Machine-learning estimates, not calculations

zinc-blende InP [F-43m], complex of N replacing a P atom and a vacancy on the In site / ML-HSE06 (remark: shallow levels aren't counted) / transition level below conduction band (+1/0) 1.23 eV
zinc-blende CdTe, Sn_Cd + V_Cd complex [0] / estimated HSE06 / hopping barrier for long-range diffusion 1.52 eV
rock-salt MgO, complex of Ca substituting for Mg and Y at a Mg site / ML-predicted HSE06 (remark: shallow levels aren't counted) / transition level above valence band (0/-1) 6.43 eV
rock-salt TiC, vacancy-mediated Mg_Ti (V_Ti partner) / ML-estimated r2SCAN / migration enthalpy 4.9 eV
HfO2 [Pca21], B substituting for Hf in the first coordination shell of the V_O defect / estimated HSE06 (remark: shallow levels aren't counted) / +1/0 charge-state transition energy above the VBM 4.35 eV
alpha-quartz SiO2 [P3221], F at an interstitial site and the O interstitial side by side / surrogate HSE06 (remark: shallow levels aren't counted) / thermodynamic charge transition level (0/-1) from the valence band 3.04 eV
HfZrO4 [Pc], Mn interstitial with charge +2, ordered ferroelectric / surrogate r2SCAN / migration barrier 2.43 eV
monoclinic ZrO2, Ba at a site normally held by Zr with the N-on-O substitution as its nearest neighbour / ML-HSE06 / binding energy (positive if they attract) (between neutral defects) 2.57 eV
bulk 2H-WS2, Se-on-S substitution next to substitutional Fe on the W site / ML-HSE06 / binding energy for Fe_W(-2) + Se_S(0) → Fe_W–Se_S(-2) -0.1 eV
zinc-blende ZnSe, Si on the Zn site paired with a Cr_i interstitial / estimated HSE06 / binding energy (positive if they attract) (between neutral defects) 0.8 eV
GaAs [F-43m], mobile interstitial Zr in charge state +4, zinc-blende / ML-estimated r2SCAN / energy barrier for diffusion (excluding formation) 2.28 eV
InGaZnO4 [P2/m], first-neighbour pair formed by Ti occupying one In site and a vacancy on the O sublattice, an ordered alloy / ML-HSE06 / binding energy for E_F pinned at mid-gap -0.42 eV
C, Sr atom at an interstitial site in the +2 charge state, diamond-cubic / ML-HSE06 / kinetic barrier to long-range diffusion 2.84 eV
zinc-blende ZnS, complex of Sr substituting for Zn and one P atom in place of a host Zn atom at nearest-neighbour separation / estimated HSE06 (remark: shallow levels aren't counted) / transition level above valence band (+1/-1) 2.3 eV
Sc2O3, Pd in interstitial configuration [+2], bixbyite / estimated HSE06 / kinetic barrier to long-range diffusion 1.88 eV
SiGe, ordered as zinc blende (the real alloy is random), Mg_Ge-Sn_Si complex / ML-estimated HSE06 / binding energy associated with Mg_Ge(0) + Sn_Si(0) → Mg_Ge–Sn_Si(0) 0.59 eV
B3 AlAs, 1NN complex of N occupying one As site with substitutional P on the Al site / ML-predicted HSE06 (remark: shallow levels aren't counted) / transition level above valence band (+2/+1) 0.53 eV
zinc-blende ZnTe, W_Zn + V_Zn complex carrying total charge -3 / ML-HSE06 / hopping barrier for long-range diffusion 1.62 eV
orthorhombic Si2N2O, complex of one K atom in an interstitial position and As on the N sublattice at nearest-neighbour separation / surrogate HSE06 / complex binding energy, As_N(0) + K_i(+1) → As_N–K_i(+1) 0.28 eV
wurtzite GaN, W_Ga-V_Ga pair carrying total charge 0 / surrogate r2SCAN / diffusion barrier 2.74 eV
ZrSiO4 [I41/amd], single Mo atom replacing Zr with the Y_Zr substitutional defect as its nearest neighbour / ML-estimated HSE06 / charge-conserving binding energy for Mo_Zr(+2) + Y_Zr(-1) → Mo_Zr–Y_Zr(+1) 0.57 eV
diamond cubic Si [Fd-3m], nearest-neighbor pair of an oxygen atom at an interstitial site and molybdenum substituting for silicon / ML-predicted HSE06 / pair binding energy (Mo_Si(+1) + O_i(0) → Mo_Si–O_i(+1)) 0.25 eV
tetragonal SrTiO3, complex of Na at a site normally held by Ti and the Hf_Sr substitutional defect at nearest-neighbour separation / surrogate HSE06 (remark: shallow levels aren't counted) / +1/-1 level relative to the VBM 1.02 eV
zinc-blende GaP, Te_P-Te_P pair / ML-estimated HSE06 / pair binding energy for a Fermi level at mid-gap -0.41 eV